A fitted model's guesses.

According to ML-DFT (PBEsol), Al3ZnCu6 in #11 has a bulk modulus B of 144 GPa.
According to ML-DFT (r2SCAN), Pt27Pd6Ni18Nb5Er4 in #166 has a plasma energy of 2.35 eV.
According to ML-DFT (PBEsol), ScTi3Na4Mo4B8C4 in Amm2 has a predicted energy gap of 0.00 eV.
According to ML-DFT (r2SCAN), Na2BiGaSe4 in R-3m (remark: without LO-TO splitting) has a highest-frequency Γ mode without LO–TO splitting of 226 cm^-1.
At the ML-r²SCAN+rVV10 level, C10H8Br2MnN2 in #50 shows a hole mass of 8.1 mₑ.
According to ML-r²SCAN+rVV10, CdN4O4·2H2O in P21/c has an electron effective mass m* of 12.3 mₑ.
According to ML-DFT (r2SCAN), the (02-21) surface of Cu3AuS2 in R32 has a surface energy γ of 0.34 J/m².
At the ML-DFT (r2SCAN) level, SnCr2Mn3Se6 in #12 shows a plasma energy of 1.30 eV.